Surrogate-model predictions

ML-HSE06 predicts that a complex of a copper substitutional on tin and the lithium interstitial in rutile SnO2 (space group #136) (remark: shallow levels aren't counted) has a transition level below conduction band (0/-1) of 1.79 eV.